Estimated by a model fitted to DFT

[ML-r2SCAN+rVV10] VNi3(112)/Ag3Sn(001) stack: work of separation per unit area = 2.85 J m-2
[ML-r2SCAN+rVV10] Cu2GeTe3(121)/ZnAl2O4(111) stack (remark: this method failed a lab check: work of separation): work of separation per unit area = 1.4 J m-2
[ML-r2SCAN+rVV10] TmTl(111)/Cu3Au(111) stack: work of separation per unit area = 2.43 J m-2
[ML-r2SCAN+rVV10] Pm-3m NbO(100) on I-42d CuInTe2(001) (remark: this method failed a lab check: work of separation): work of separation per unit area = 2.62 J m-2
[ML-r2SCAN+rVV10] PtGeSe(010)/Ba2BiSbO6(01-12) stack: work of separation per unit area = 0.58 J m-2
[ML-r2SCAN+rVV10] LiI(110)/BaHBr(001) stack: work of separation per unit area = 0.23 J m-2
[ML-r2SCAN+rVV10] P4/mmm CoPt(001) on P-6m2 LiPd(10-11): work of separation per unit area = 3.38 J m-2
[ML-r2SCAN+rVV10] SrMg(100)/NbSi2(0001) stack: work of separation per unit area = 2 J m-2
[ML-r2SCAN+rVV10] Cmcm ZrSi(001) on I-42m NiSi3P4(102) (remark: this method failed a lab check: work of separation): work of separation per unit area = 2 J m-2
[ML-r2SCAN+rVV10] rutile-type SiO2(110) with a Ce(001) overlayer (remark: this method failed a lab check: a work of adhesion's change between two substrates): interface separation energy = 1.89 J m-2
[ML-r2SCAN+rVV10] Zr-terminated CaZrO3(010) with a Pd(001) overlayer (remark: this method failed a lab check: a work of adhesion's change between two substrates): interface separation energy = 1.57 J m-2
[ML-r2SCAN+rVV10] CoAl(110)/MgAu(111) stack: work of separation per unit area = 2.5 J m-2
[ML-r2SCAN+rVV10] P3221 SiO2(01-11) on Pnma Sn2S3(001): work of separation per unit area = 0.7 J m-2
[ML-r2SCAN+rVV10] V2O5(001)/Sr3As4(010) stack: work of separation per unit area = 1.54 J m-2
[ML-r2SCAN+rVV10] Pm-3m NdHg(111) on Pm-3m ScPd3(111): work of separation per unit area = 2.82 J m-2
[ML-r2SCAN+rVV10] rhombohedral GeTe(11-20)/CuInO2(01-12) stack: work of separation per unit area = 0.77 J m-2
[ML-r2SCAN+rVV10] PtSe2(0001)/NiS(10-11) stack: work of separation per unit area = 0.31 J m-2
[ML-r2SCAN+rVV10] Zr5Ge3(10-10)/LaGaO3(100) stack (remark: this method failed a lab check: work of separation): work of separation per unit area = 3.08 J m-2
[ML-r2SCAN+rVV10] Cr2AlC(0001)/Na3As(0001) stack (remark: this method failed a lab check: work of separation): work of separation per unit area = 0.85 J m-2
[ML-r2SCAN+rVV10] Cu3Al(100)/Mo(110) stack: work of separation per unit area = 4.05 J m-2
[ML-r2SCAN+rVV10] Pd3S(001)/CaMg2N2(0001) stack (remark: this method failed a lab check: work of separation): work of separation per unit area = 1.62 J m-2
[ML-r2SCAN+rVV10] OsAs2(101)/CuScS2(11-20) stack: work of separation per unit area = 1.53 J m-2
[ML-r2SCAN+rVV10] NbB(111) with an Ag(001) overlayer (remark: this method has passed no lab check, and failed one on pairs that react): interface separation energy = 2.64 J m-2
[ML-r2SCAN+rVV10] P63mc InN(10-10) on P4/nmm BiOBr(001): work of separation per unit area = 0.38 J m-2